amorphous Si55Hf45 oxide by ML-r2SCAN+rVV10 (remark: a learned potential made the glass) => E_form -3.3 eV/atom
a-SiCOH (atomic ratio Si:C:O:H = 17:37:6:40, density 2.329 g/cm³) by ML-r2SCAN+rVV10 (remark: a learned potential made the glass) => E_form -0.2 eV/atom